- La6Hf6Bi3SbP10 (space group C2/m): ML-r2SCAN+rVV10 absorptive part of the interband relative permittivity at 0.5 eV 23.9
- BaCoC (space group P4/nmm): ML-r2SCAN+rVV10 absorptive part of the interband relative permittivity at 0.5 eV 26.5
- Sc6Cu2Si (space group P-6m2): ML-DFT-r2SCAN absorptive part of the interband relative permittivity at 0.5 eV 60
- YRuPtSi2 (space group I-4m2): ML-DFT-r2SCAN absorptive part of the interband relative permittivity at 0.5 eV 29.2
- Nb4WV3 (space group P4/mmm): ML-DFT-r2SCAN absorptive part of the interband relative permittivity at 0.5 eV 112
- Y3CdNiBi7 (space group P63/mcm): ML-r2SCAN+rVV10 absorptive part of the interband relative permittivity at 0.5 eV 79
- Au2CoIn (space group R3m): ML-DFT-r2SCAN absorptive part of the interband relative permittivity at 0.5 eV 54
- V2CrNi (space group P4/mmm): ML-DFT-r2SCAN absorptive part of the interband relative permittivity at 0.5 eV 73
- Tb2ReC2 (space group Pnma): ML-DFT-r2SCAN absorptive part of the interband relative permittivity at 0.5 eV 27.1
- TaCu12In3 (space group P4/mmm): ML-DFT-r2SCAN absorptive part of the interband relative permittivity at 0.5 eV 98
- HoHf3Zr2In4Ni4 (space group Pmmm): ML-DFT-r2SCAN absorptive part of the interband relative permittivity at 0.5 eV 48
- Ca3Au2 (space group P4/mbm): ML-DFT-r2SCAN absorptive part of the interband relative permittivity at 0.5 eV 64
- ZnRu2B6 (space group Immm): ML-DFT-r2SCAN absorptive part of the interband relative permittivity at 0.5 eV 39.0
- W2Si (space group Fddd): ML-DFT-r2SCAN absorptive part of the interband relative permittivity at 0.5 eV 81
- Mn2PdAg (space group Fm-3m): ML-DFT-r2SCAN absorptive part of the interband relative permittivity at 0.5 eV 44.0
- La2GeS (space group P4/mmm): ML-r2SCAN+rVV10 absorptive part of the interband relative permittivity at 0.5 eV 26.3
- Ca4Pd2Ni3 (space group C2/m): ML-DFT-r2SCAN absorptive part of the interband relative permittivity at 0.5 eV 64
- ScMgGaAu (space group P4mm): ML-DFT-r2SCAN absorptive part of the interband relative permittivity at 0.5 eV 55
- Mg4TaIn2 (space group I4/mmm): ML-DFT-r2SCAN absorptive part of the interband relative permittivity at 0.5 eV 36.4
- Ta7VS16 (space group Cmmm): ML-r2SCAN+rVV10 absorptive part of the interband relative permittivity at 0.5 eV 12.1
- Co5Pt6Si (space group P-3m1): ML-DFT-r2SCAN absorptive part of the interband relative permittivity at 0.5 eV 77
- NaIn2Fe2Bi4 (space group I4/m): ML-r2SCAN+rVV10 absorptive part of the interband relative permittivity at 0.5 eV 50
- Ti4GeC2Bi (space group P-6m2): ML-DFT-r2SCAN absorptive part of the interband relative permittivity at 0.5 eV 51
- Sc4Nb6In2Ge9 (space group C2): ML-DFT-r2SCAN absorptive part of the interband relative permittivity at 0.5 eV 48